Predictions of a model fitted to DFT for real and hypothetical materials (not first-principles results).

formula  symmetry  system  theory  energy to exchange two nearby atoms [eV]
YHf2Rh3  P4/mmm  Rh–Hf exchange defect, charge: 0  ML-DFT (r2SCAN)  2.28
Y10Mg3TlCo2Ir6  Pmma  Co–Tl exchange defect, charge: 0  ML-DFT (r2SCAN)  0.40
Sc4HfCN4  R-3m  Sc–N exchange defect, charge: 0  ML-DFT (r2SCAN)  11.34
CuGaGeP3  P2221  Cu and Ga on each other's sites, charge: 0  ML-r2SCAN+rVV10  0.33